A fitted model's guesses:

We ran ML-DFT-r2SCAN on BaMgZr2In (C2/c) and found that its C33 is 77 GPa.
We ran ML-DFT-r2SCAN on hexagonal Mg10Ge3Mn3 (P-62m) and found that its C33 is 105 GPa.
When monoclinic Ta10Au9 (C2/c) is calculated with ML-DFT-r2SCAN, the C33 is 284 GPa.
When rhombohedral Cs2Pb(SO4)2 (R-3m) is calculated with ML-r2SCAN+rVV10, the C33 is 60 GPa.